These calculated values have been blurred a little, so none is exact

Task: estimate the approximate r²SCAN result for diffusion of interstitial Cl in zinc-blende boron monoarsenide (q = +1).
Answer: three-dimensional migration energy 1.87 eV

Q: What does approximate HSE give for Ge on La's site next to N on O's site in hexagonal La2O3 [P-3m1] (remark: the host may rearrange around Ge_La–N_O(-2))?
A: The transition level (0/−2) above E_v is 3.46 eV.

Q: What does approximate HSE give for a Ga–S defect pair (GaGe–SGe) in α-germanium?
A: The donor level (+1/0) below E_c is 0.88 eV.

Q: What does approximate HSE give for Ca on Hf's site next to Y on Hf's site in monoclinic HfO2 [P21/c] (remark: the host may rearrange around Ca_Hf–Y_Hf(0); the host may rearrange around Ca_Hf(0))?
A: The complex binding energy (Ca_Hf^0 + Y_Hf^0 -> (Ca_Hf-Y_Hf)^0, energy cost of separating the pair) is 1.04 eV.

Task: estimate the approximate HSE result for a C–Sn defect pair (CSi–SnGe) in zinc-blende Si0.5Ge0.5 (modeled as an ordered alloy) (remark: C_Si–Sn_Ge(0) can rearrange into a lower defect; C_Si(0) can rearrange into a lower defect; Sn_Ge(0) can rearrange into a lower defect).
Answer: complex binding energy (neutral pair from neutral constituents, energy cost of separating the pair) 0.89 eV

Task: estimate the approximate r²SCAN result for diffusion of interstitial B in tetragonal strontium titanium oxide (q = +3).
Answer: three-dimensional migration energy 2.02 eV

Task: estimate the approximate HSE result for a Mg–Mo defect pair (MgIn–MoIn) in bixbyite indium sesquioxide.
Answer: complex binding energy (Mg_In^-1 + Mo_In^+2 -> (Mg_In-Mo_In)^+1, energy cost of separating the pair) 0.99 eV

Task: estimate the approximate HSE result for a C–Zn defect pair (CAl–ZnAl) in α-aluminium oxide.
Answer: complex binding energy (C_Al^-1 + Zn_Al^-1 -> (C_Al-Zn_Al)^-2, energy cost of separating the pair) 0.17 eV

Q: What does approximate HSE give for interstitial F (F_i) in wurtzite gallium(III) nitride [P63mc, No. 186] (remark: F_i can rearrange into a lower defect)?
A: The transition level (+1/−1) below E_c is 2.98 eV.

Task: estimate the approximate HSE result for a Zr–O defect pair (Zr_Y–O_i) in cubic yttrium(III) oxide.
Answer: complex binding energy (Zr_Y^+1 + O_i^0 -> (Zr_Y-O_i)^+1, energy cost of separating the pair) 0.42 eV

Q: What does approximate HSE give for Si on B's site next to a vacancy of N in BN [F-43m] (remark: v_N can rearrange into a lower defect)?
A: The complex binding energy (Si_B^-1 + V_N^-1 -> (Si_B-V_N)^-2, energy cost of separating the pair) is 7.54 eV.

Task: estimate the approximate HSE result for a Na–P defect pair (NaCd–PTe) in cubic cadmium(II) telluride.
Answer: complex binding energy (Na_Cd^-1 + P_Te^-1 + h⁺ -> (Na_Cd-P_Te)^-1, energy cost of separating the pair) 0.26 eV

Q: What does approximate HSE give for a Ta–vacancy defect pair (TaW–VSe) in 2H-tungsten(IV) selenide?
A: The complex binding energy (Ta_W^-1 + V_Se^0 -> (Ta_W-V_Se)^-1, energy cost of separating the pair) is -0.09 eV.

Q: What does approximate HSE give for a Li–Li defect pair (LiZn–LiZn) in indium gallium zinc oxide (InGaZnO4) [P2/m, No. 10] (modeled as an ordered alloy)?
A: The complex binding energy (Li_Zn^-1 + Li_Zn^0 -> (Li_Zn-Li_Zn)^-1, energy cost of separating the pair) is 0.17 eV.

Task: estimate the approximate HSE result for B on Si's site next to Mg on Si's site in 4H-SiC [P63mc] (remark: B_Si–Mg_Si can rearrange into a lower defect).
Answer: complex binding energy (B_Si^0 + Mg_Si^+1 -> (B_Si-Mg_Si)^+1, energy cost of separating the pair) 0.68 eV

Q: What does approximate HSE give for S on P's site next to interstitial H in zinc-blende GaP [F-43m]?
A: The complex binding energy (S_P^+1 + H_i^+1 -> (S_P-H_i)^+2, energy cost of separating the pair) is -0.35 eV.

Q: What does approximate HSE give for a B–C defect pair (BSi–CSi) in low quartz (silicon dioxide)?
A: The acceptor level (0/−1) above E_v is 2.76 eV.

Task: estimate the approximate HSE result for a Cl–Re defect pair (ClS–ReMo) in 2H-molybdenum(IV) sulfide [P63/mmc, No. 194].
Answer: donor level (+1/0) below E_c 0.62 eV

Q: What does approximate HSE give for a Mg–Y defect pair (MgHf–YZr) in ordered Hf0.5Zr0.5O2 [Pc, No. 7] (modeled as an ordered alloy)?
A: The transition level (−1/−3) above E_v is 1.2 eV.

Task: estimate the approximate HSE result for an O–O defect pair (O_i–O_i) in beta-trisilicon tetranitride (remark: O_i–O_i can rearrange into a lower defect).
Answer: complex binding energy (O_i^0 + O_i^0 -> (O_i-O_i)^0, energy cost of separating the pair) 1.32 eV

Task: estimate the approximate HSE result for a N–vacancy defect pair (NTe–VTe) in zinc telluride (ZnTe) [F-43m, No. 216] (remark: N_Te–v_Te can rearrange into a lower defect; v_Te can rearrange into a lower defect).
Answer: complex binding energy (neutral pair from neutral constituents, energy cost of separating the pair) 1.15 eV

Task: estimate the approximate HSE result for a S–H defect pair (S_As–H_i) in CuAu-I ordered In0.5Ga0.5As [P-4m2, No. 115] (modeled as an ordered alloy).
Answer: complex binding energy (S_As^+1 + H_i^+1 + 2 e⁻ -> (S_As-H_i)^0, energy cost of separating the pair) 0.33 eV

Q: What does approximate HSE give for Pt on Si's site next to Sb on Si's site in diamond cubic Si [Fd-3m]?
A: The donor level (+1/0) above E_v is 0.93 eV.

Task: estimate the approximate HSE result for O on As's site next to Se on As's site in zinc-blende GaAs [F-43m].
Answer: complex binding energy (O_As^+1 + Se_As^+1 -> (O_As-Se_As)^+2, energy cost of separating the pair) -0.37 eV